Machine-learning estimates for real and hypothetical materials

Compound & Symmetry & Functional & Remark & Predicted band gap [eV] \\
\hline
K$_{3}$Ga$_{2}$P$_{3}$O$_{12}$ & Pna2$_{1}$ & ML-HSE06 & - & 6.16 \\
C$_{10}$H$_{9}$ClO$_{2}$ & P$\bar{1}$ & ML-HSE06 & - & 3.86 \\
Cd3WN4 & P63mc & ML-HSE06 & - & 2.39 \\
Ti$_{3}$Cr$_{8}$Te$_{18}$RhSe$_{6}$ & Pm & ML-HSE06 & - & 0.00 \\
Ta$_{2}$ScO$_{6}$ & P321 & ML-HSE06 & - & 0.14 \\
BiTmTe$_{3}$ & P2$_{1}$/m & ML-HSE06 & 4f levels left out & 1.45 \\
HfKIO$_{6}$ & P312 & ML-HSE06 & - & 4.04 \\
Y4Sc7Fe & Pmm2 & ML-HSE06 & - & 0.00 \\
GeAl2O4 & P-3m1 & ML-HSE06 & - & 4.04 \\
CsBe4As2P & P-1 & ML-HSE06 & - & 1.37 \\
Pt$_{8}$RbNa$_{15}$H$_{16}$F$_{64}$ & C2 & ML-HSE06 & - & 4.25 \\
W$_{2}$HfN$_{4}$ & Pbcn & ML-HSE06 & - & 0.84 \\
BaSrMnTlS5 & I4/mcm & ML-HSE06 & - & 0.25 \\
Sr$_{6}$GeN$_{2}$Te & Pmn2$_{1}$ & ML-HSE06 & - & 0.93 \\
V$_{2}$Nb$_{10}$Am$_{3}$Lu$_{3}$Ba$_{6}$O$_{48}$ & Fm$\bar{3}$m & ML-HSE06 & - & 2.17 \\
Ge14H11Cl2N & P21 & ML-HSE06 & - & 1.84 \\